Estimates, from a fitted model

Table. ML-estimated elastic constant C44 [gigapascals].
Al₀.₈Co₆.₃₂W₀.₈₇₁₂Au₀.₀₀₈₈ is 160
Al3Sn5Te2 (space group Im-3m) is 23
CoGe₃ is 66
Zr₃N is 71
Al₂Ti₂O₇ is 80
CsRbCl2 is 5.6
MnGeF₃ is 23
Ba₂Nd₀.₇₂Mn₀.₂₈MoO₆ is 55
SiNb2 is 130
ZrTa₀.₃Ni₁.₇ (space group Fd3̄m, #227) is 64
As₀.₀₁Li₁.₉₉MgSn (space group F4̄3m, #216) is 41
Nb₀.₂V₀.₈ is 36
K3LiCr2O8 is 13
Li0.94Na0.06NbO3 is 59
CrMnNi is 110
Fe₀.₉Co₀.₁ is 110
LaDySe₃ is 30
ZnN is 55
MnO₆Pb₂Te is 56
ScI₃ is 7.1
Nb₂Mn₃In (space group P6₃/mmc, #194) is 80
SiSnO4 is 75
Mn₂CoGe₃ (space group P4/mmm, #123) is 63
Ga₂S is 32
KSn₃ is 14
Zr0.4Y0.6C0.94 is 79
CaSb₂O₄ is 22
Al₁.₇₅Pt₂.₂₅ is 71
Al₀.₈Co₆.₃₂W₀.₆₆Mo₀.₂₂ is 150
Sr₀.₉₂Pb₀.₀₈O is 54
K₃VF₈ is 12
Fe₀.₄₅Mn₀.₅₅ is 130